| Formula | Method | Remark | Vt shift [V] |
|---|---|---|---|
| amorphous SiO2/HfO2 with an oxide layer of V | ML-r2SCAN meta-GGA | a learned potential made the glass; this method failed a lab check; the HfO2 is largely crystalline | -0.233 |